Properties predicted by machine learning for possibly hypothetical materials (not calculations).

ML-HSE run on amorphous Ga58La42 oxide (remark: a learned potential made the glass) finished: estimated bandgap with tail states = 4.67 eV
ML-HSE run on non-crystalline Al0.94Sc0.06O1.39N0.073 (remark: a learned potential made the glass) finished: estimated bandgap with tail states = 4.72 eV
ML-r2SCAN+D3 run on non-crystalline Ga13As13Se74 (remark: a learned potential made the glass) finished: estimated band gap E_g excluding band-tail states = 1.40 eV
ML-HSE run on non-crystalline 36.4Ta2O5·48.5MgO·15.2Al2O3 (remark: a learned potential made the glass) finished: estimated bandgap with tail states = 4.96 eV
ML-HSE run on non-crystalline La0.37Si0.34Mg0.25Ti0.04O1.081N0.323 (remark: a learned potential made the glass) finished: estimated bandgap with tail states = 3.96 eV
ML-HSE run on non-crystalline 63.7SiO2·25Al2O3·11.2SrO (remark: a learned potential made the glass) finished: estimated bandgap with tail states = 5.61 eV
ML-r²SCAN run on amorphous Si82Ti11Sr7 oxide (remark: a learned potential made the glass) finished: estimated bandgap with tail states = 3.39 eV
ML-HSE run on amorphous Te24Ge10Ga16S50 (remark: a learned potential made the glass) finished: estimated band gap E_g excluding band-tail states = 1.85 eV